Surrogate-model predictions

At the estimated DFT-HSE06 level, C-vacancy-assisted migration of C-site Cr in silicon carbide (P63mc) (4H, charge state +1) shows a migration barrier of 5.64 eV.